Estimates, from a fitted model

For each compound: ML-estimated average volume per atom [Å³]; ML-estimated total thermal conductivity [W/(cm K)]; ML-estimated melting point [K]
SmTiBrO3 | 16.20 0.0209 1709
MoH12C2O4N2 (Pnma, #62) | 8.62 0.0187 453
CdSi3 | 19.72 0.091 905
Mn0.01B0.99H4C6BrO2 | 12.63 0.0272 553
AlCu2SbCl4 | 24.3 0.0088 611
LuHf2Fe3 | 16.67 0.112 1763
NaAsH6C2Se2 | 15.03 0.0141 461
CsNiPO4 | 15.95 0.0244 1454